Approximate values from a learned model for real and hypothetical materials:

| compound | space group | functional | plasma frequency [eV] |
|---|---|---|---|
| trigonal Ce3MgIn22PdAu3 | #156 | ML-r2SCAN meta-GGA | 3.0 |
| tetragonal Ca8Pt5Au | #82 | ML-r2SCAN meta-GGA | 2.7 |
| cubic RhPtZnSn | #216 | ML-r2SCAN meta-GGA | 6.6 |
| orthorhombic SrCa2TbYZn2Ni4 | #35 | ML-r2SCAN meta-GGA | 3.1 |
| cubic HfCuAuZn | #216 | ML-r2SCAN meta-GGA | 4.9 |
| rhombohedral Mn2PtSn4 | #166 | ML-r2SCAN meta-GGA | 4.3 |
| monoclinic Sc8GePd11Au6 | #12 | ML-r2SCAN meta-GGA | 3.2 |
| BaPdPtBi2 | P21/m | ML-r2SCAN+rVV10 | 3.9 |
| HfZr2Ti3Si2C4O3 | Pmmm | ML-r2SCAN meta-GGA | 4.0 |
| rhombohedral AgTi2Fe9 | #166 | ML-r2SCAN meta-GGA | 3.3 |
| tetragonal ordered Ba0.5Sr0.5Mg3SnRh | #139 | ML-r2SCAN+rVV10 | 3.1 |
| tetragonal Ca4Bi2Sb | #122 | ML-r2SCAN+rVV10 | 1.9 |